These notes report only estimates from a machine-learned model of what the named methods would give, not calculations or measurements. Some random noise has been added.

Density functional theory with ML-r2SCAN+rVV10 puts the work of separation for the Sb(0001)-on-WO2(111) (tugarinovite structure) interface carrying a sheet density of 3.6e14 H atoms per cm² (remark: this method has passed no lab check, and failed one on pairs that react) at about 0.5 J m-2.
The relaxed adhesion energy (work per area to split the interface, minimized over which surface keeps the impurity) that ML-r2SCAN assigns to a film of W(110) on B-terminated HfB2(0001) (aluminium diboride structure) with C at 3/4 monolayer coverage at the interface (remark: not checked against measurements) is about 2.76 J m-2.
Using ML-r2SCAN+rVV10, we find that the relaxed work of adhesion for the K(110)/YB6(111) (calcium hexaboride structure) junction incorporating C at 6.2 atoms per nm² (remark: this method has passed no lab check, and failed one on pairs that react) is about 0.64 J m-2.
If ML-r2SCAN+rVV10 is used for Pb(001) on B-terminated NbB2(0001) (aluminium diboride structure) with H at 1.38 monolayer coverage trapped beneath the film (remark: this method has passed no lab check, and failed one on pairs that react), the resulting work of separation (relaxed separated slabs minus the joined interface, per unit area, with the impurity on its preferred side) is about 0.34 J m-2.
Q: What is the ML-r2SCAN impurity-modified work of separation for the TiAl(101)/LiCl(110) (rock salt structure) stack with H at 13.7 atoms per nm² between the layers (remark: not checked against measurements)? A: 0.1 J m-2.
Note that the ML-r2SCAN+rVV10 relaxed separation work for Ag(111)/Ti-terminated Ti2AlC(0001) (211 MAX structure) with 3.1 atoms of S per square nanometre between film and substrate (remark: this method has passed no lab check, and failed one on pairs that react) is 1.8 J m-2.
When Nb(110) on YB-terminated YB2(11-21) (aluminium diboride structure) with 0.33 ML of Cl where the two meet (remark: this method has passed no lab check, and failed one on pairs that react) is treated with ML-r2SCAN+rVV10, the relaxed work of separation is 2.1 J m-2.
For a layer of CuAu(101) on a substrate of Ti-terminated TiB2(0001) (aluminium diboride structure) with 7.4e14 atoms/cm² of S sandwiched between them (remark: this method has passed no lab check, and failed one on pairs that react), the relaxed film-substrate work of separation at the ML-r2SCAN+rVV10 level of theory is about 0.6 J m-2.
According to ML-r2SCAN+rVV10, the work of separation after relaxation for the Ta(110)/GaN(10-10) (wurtzite structure) boundary decorated with O at 6.8 atoms per nm² (remark: this method failed its lab check) equals 1.7 J m-2.
The short answer is that the ML-r2SCAN+rVV10 relaxed work of adhesion for Ir(001) in contact with Nb2C(01-11) (anti-CdI2 structure) across an interface containing C at 0.71 monolayer coverage (remark: this method has passed no lab check, and failed one on pairs that react) is about 4.45 J m-2.
Note on Rh(111) on Li3PO4(110) (lithiophosphate structure) with 0.83 ML of Zr where the two meet (remark: not checked against measurements): separation energy per unit area (after relaxation, impurity kept on the side that minimizes the energy) with ML-r2SCAN is about 0.7 J m-2.
If ML-r2SCAN+rVV10 is used for a film of Cu(111) on MgF2(110) (rutile structure) with 0.27 ML of C at the interface (remark: this method failed a lab check: a work of adhesion's change between two substrates), the resulting relaxed interfacial work of separation is 0.6 J m-2.
Result for TiN(001) (rock salt structure) covered first with N at 1/4 monolayer coverage and then with Ni(001) (remark: not checked against measurements), ML-r2SCAN level, relaxed separation energy per unit area: 1.48 J m-2.
